Machine-learning estimates, not calculations

hexagonal Pd₂Ge (101̄0)/cubic Mo (110) junction | ML-predicted r²SCAN+rVV10 | work of separation (WoS) 4.11 J/m^2
hexagonal Ru (0001)/cubic BeS (111)A junction | ML-predicted r²SCAN+rVV10 (remark: this method failed a lab check: work of separation) | work of separation (WoS) 1.67 J/m^2